Neural-network predictions for known or invented materials.

ML-hybrid DFT (HSE06) run on monoclinic Tb2H5S7N5O10 (Cc) (remark: 4f levels left out) finished: predicted E_gap = 4.76 eV
ML-DFT (PBEsol) run on (100) orthorhombic YCrFe11 surface (Imm2) finished: workfunction = 4.18 eV
ML-r2SCAN+rVV10 with HSE06 band edges run on ML zirconium disulfide on an iridium(111) electrode (remark: this method failed a lab check) finished: electron barrier height = 0.67 eV
ML-DFT (r2SCAN) run on SrNb2TeO9 (Pm-3), (111) surface, from the bulk band edges finished: ionization potential (IP) = 7.46 eV
ML-DD-RSH-CAM with spin-orbit coupling run on tetragonal BaHgICl (P4/nmm) finished: predicted E_gap = 2.42 eV
ML-r2SCAN with HSE06 band edges run on ScB12 on 6H-SiC(000-1) (remark: this method failed a lab check) finished: electron barrier height = 1.68 eV
ML-r2SCAN+rVV10 run on amorphous Sr67Al14W13Hf6 oxide (remark: a learned potential made the glass) finished: density (d) = 5.05 g/cm^3
ML-r2SCAN+rVV10 with HSE06 band edges run on ML hafnium diselenide on an indium(001) electrode (remark: this method failed a lab check) finished: electron barrier height = 0.21 eV
ML-HSE06+D3 run on monoclinic Y12In11AlTe36 (Pm) finished: predicted E_gap = 1.32 eV
ML-DFT (r2SCAN) run on PtSb contact on 4H-SiC(0001) finished: interfacial energy γ = 0.96 J m-2
ML-DFT (r2SCAN) run on a-La-Al-Si-O (cation ratio La:Al:Si = 49:38:13) (remark: a learned potential made the glass) finished: energy of formation = -3.41 eV atom⁻¹
ML-r2SCAN+rVV10 run on monoclinic Cs11InSb7I47 (C2/m) finished: electron band mass = 0.82 mₑ
ML-r2SCAN+rVV10 run on tetragonal Na2Li5TaGe2Se10 (P-42_1c) finished: effective mass (holes) = 1.87 mₑ
ML-DFT (r2SCAN) run on zirconium-copper-nickel metallic glass (51 at.% Zr, 43 at.% Cu and 6 at.% Ni) (remark: a learned potential made the glass; the modulus is about 15% above a fully relaxed glass's) finished: E = 77 GPa
ML-DFT (r2SCAN) run on Ni2In3 contact on c-BN(110) finished: interfacial energy γ = 3.82 J m-2
an ML model of a dielectric-dependent hybrid with spin–orbit coupling run on β-(Al0.375Ga0.625)2O3–β-AlIn0.5Ga0.5O3 heterointerface on a (001) β-AlGaO3 substrate (remark: this method failed a lab check) finished: VBO (first layer relative to the second layer) = -0.22 eV
ML-r2SCAN+rVV10 run on AuCr2Te4 (Fd-3m) finished: formation enthalpy = -0.34 eV atom⁻¹
ML-r2SCAN+rVV10 run on interface between rhodium(001) and dimolybdenum carbide (111) (remark: this method failed a lab check) finished: W_sep = 4.59 J m-2
ML-r2SCAN on a learned potential's paths run on CdGa4P4Se (R3m), Cd migration by the vacancy mechanism, charge: 2, path: the easiest finished: migration energy = 0.72 eV
ML-DFT (r2SCAN) run on tetragonal V2Ga3 (P4/m) finished: shear modulus G = 78 GPa
ML-DFT (r2SCAN) run on (100) tetragonal Ra3Hf2O7 surface (I4/mmm) finished: ionization potential (IP) = 3.88 eV
ML-r2SCAN+rVV10 with HSE06 band edges run on orthorhombic Zn3BeO4 (Pmm2), O-on-Zn antisite (remark: further charges may be stable) finished: (-/0) level relative to the valence band maximum = 2.00 eV
ML-DFT (r2SCAN) run on monoclinic KSr2LaVTeO9 (Pm), 300 K finished: isotopically pure lattice thermal conductivity = 1.56 W/(m·K)
ML-r2SCAN+rVV10 run on Pm-3m HoTl(110) on Fm-3m HoAs(100) (remark: this method failed a lab check) finished: W_sep = 1.37 J m-2